Estimates, from a fitted model

ML-estimated bulk modulus B [GPa]
cubic TiCoP (F$\bar{4}$3m, cubic): 197
GdMnP0.99As0.01O: 85
Mn$_{15}$Si$_{4}$: 149
Ru$_{4}$Ir: 321
SiC1.017B0.009Cd0.006 (P63mc): 211
Sr$_{3}$Ti$_{12}$C$_{28}$: 145
Sn$_{0.78}$Si$_{0.22}$: 54
Tl$_{2}$Cl$_{6}$Se: 20.4